Output of a DFT surrogate for real and hypothetical materials

## SrxCa1−xSnO3 (x = 0.5)/sodium tantalate interface, pseudomorphic on Sr0.5Pb0.5HfO3(001)
an ML model of a dielectric-dependent hybrid with spin–orbit coupling results
remark: this method failed a lab check
hole barrier from Sr0.5Ca0.5SnO3 into NaTaO3: -0.6 eV

## RbNaTe [P4/nmm, #129]
ML-r2SCAN+rVV10 results
lattice contribution to the thermal conductivity at 300 K (directional average, single isotope per element, r2SCAN + BTE): 1.7 W/mK

## Nb4Co5Bi5 [I-4, #82], (100) facet
ML-DFT (r2SCAN) results
surface energy: 1.5 J/m2

## melt-quenched amorphous Al2O3–ZnO (73.9 mol% Al2O3, 26.1 mol% ZnO)
ML-r2SCAN+rVV10 results
remark: a learned potential made the glass
formation energy per atom: -3.0 eV per atom

## β-(AlxGa1−x)2O3 (x = 0.25)/β-(AlxGa1−x)2O3 (x = 0.625) interface, pseudomorphic on β-Ga2O3(−201)
an ML model of a dielectric-dependent hybrid with spin–orbit coupling results
remark: this method failed a lab check
hole barrier from β-Al0.5Ga1.5O3 into β-Al1.25Ga0.75O3: 0.2 eV

## β-Ga2O3(100) with a ScAg overlayer
ML-DFT (r2SCAN) results
interfacial energy: -4.8 J/m2

## Rb2LiYCl6 [P21/c, #14]
ML-hybrid DFT (HSE06) results
predicted band gap E_g: 6.7 eV

## melt-quenched amorphous Si41Se43S16 (at.%)
an ML model of a learned potential results
mass density: 2.8 g/cc

## amorphous Si13As12Se75
ML-hybrid DFT (HSE06) results
remark: a learned potential made the glass
predicted E_g (without band tails): 2.4 eV

## LaSe5 [P2/m], (11-1) surface
ML-DFT (r2SCAN) results
WF: 5.2 eV

## NbRuRhGe [I-4m2, #119], (001) facet
ML-DFT (r2SCAN) results
WF: 4.5 eV

## Y4BSe3 [R-3m, #166]
ML-r2SCAN+rVV10 results
predicted band gap E_g: 0.0 eV

## Ba6Te5S [F-43m, #216]
ML-r2SCAN and r2SCAN+rVV10 results
optical dielectric constant: 4.9

## PtTe(0001) (R-3m)/dicalcium aluminate (010) (Ima2) interface
ML-r2SCAN+rVV10 results
remark: this method failed a lab check
work per unit area to separate the interface into two free surfaces: 0.4 J/m2

## R3m MoS2(0001) on R-3c LaAlO3(01-12)
ML-r2SCAN+rVV10 with HSE06 band edges results
hole barrier from MoS2 into LaAlO3: 0.4 eV

## stack with Ce oxide between amorphous SiO2 and amorphous HfO2
ML-DFT (r2SCAN) results
remark: a learned potential made the glass; this method failed a lab check; the HfO2 is largely crystalline
threshold voltage shift: -0.49 V